Estimated by a model fitted to DFT

Within surrogate HSE06, the nearest-neighbour configuration of Zn at a site normally held by Cd and the S_Te substitutional defect in zinc-blende CdTe is found to have a binding energy of the complex formed via S_Te(0) + Zn_Cd(0) → S_Te–Zn_Cd(0) of 0.01 eV.

Interstitial Cr next to interstitial H in germanium was studied in estimated HSE06, where its binding energy (Fermi level at the conduction band's bottom) equals 1.4 eV.

Ta in place of one Ga atom next to a Na atom at an interstitial site in zinc-blende GaAs (space group F-43m) was studied in ML-estimated HSE06, where its binding energy for Ta_Ga(+2) + Na_i(+1) → Ta_Ga–Na_i(+3) equals -0.55 eV.

Within ML-HSE06, the nearest-neighbour configuration of the O vacancy and a single Ag atom replacing Ga in beta-Ga2O3 (space group C2/m) is found to have a pair binding energy for a Fermi level at the host's own trapped hole's level of 0.56 eV.

Within ML-HSE06, the Ba_Al-Ga_O complex in θ-Al2O3 (space group C2/m) is found to have a stabilization energy of the pair in Ba_Al(-1) + Ga_O(-1) → Ba_Al–Ga_O(-2) of -0.04 eV.

Within estimated HSE06, Cd on Ga's site next to interstitial Co in wurtzite GaN (space group P63mc) is found to have a binding energy of the +2 complex of 1.36 eV.

Within ML-estimated HSE06, Li substituting for Al paired with Te at a site normally held by N at nearest-neighbour distance in w-AlN is found to have a pair binding energy at total charge +2 of 4.21 eV.

The S_O-Mn_i complex in HfO2 (space group Pca21) was studied in estimated HSE06, where its pair binding energy (S_O(0) + Mn_i(0) → S_O–Mn_i(0)) equals 0.41 eV.

Within ML-estimated HSE06, Sn on B's site next to interstitial Co in h-BN is found to have a binding energy (positive if they attract) (Sn_B(-1) + Co_i(+1) → Sn_B–Co_i(0)) of 2.05 eV.

Within surrogate HSE06, substitutional C on the O sublattice paired with a Fe interstitial in m-ZrO2 is found to have an energy lowering upon pairing, C_O(-2) + Fe_i(0) → C_O–Fe_i(-2) of 0.55 eV.

A F atom at an interstitial site beside Al in place of one Hf atom in Hf0.5Zr0.5O2 in hafnia's polar orthorhombic form, with Hf and Zr in alternate (001) planes was studied in ML-estimated HSE06, where its energy released by the reaction Al_Hf(-1) + F_i(-1) → Al_Hf–F_i(-2) equals 0.2 eV.

Within ML-predicted HSE06, one O atom in an interstitial position paired with an extra Fe atom between lattice sites at nearest-neighbour distance in rock-salt MgO is found to have a binding energy at E_F = mid-gap of 0.42 eV.

Within ML-predicted HSE06, the nearest-neighbour pair of the Ag-on-Ce substitution and one La atom in place of a host Ce atom in ceria (CeO2) is found to have a binding energy (positive if they attract) (Ag_Ce(-2) + La_Ce(-1) → Ag_Ce–La_Ce(-3)) of 0.17 eV.

The nearest-neighbour pair of the Sr-on-Si substitution and the H interstitial in alpha-quartz SiO2 (space group P3221) was studied in estimated HSE06, where its binding energy of the pair in charge state -3 equals -0.98 eV.

The C_O-P_Ge complex in quartz-type GeO2 was studied in estimated HSE06, where its binding energy (positive if they attract) (between neutral defects) equals 2.67 eV.

Within ML-predicted HSE06, the V_Y defect adjacent to the Li-on-Y substitution in bixbyite Y2O3 is found to have a fixed-charge binding energy for Li_Y(-2) + v_Y(-2) → Li_Y–v_Y(-4) of -0.25 eV.